Neural-network predictions for real and hypothetical materials (not calculations):

When LiScV2O7 (C2) is calculated with ML-r2SCAN meta-GGA (remark: without LO-TO splitting), the ω_max(Γ) is 964 1/cm.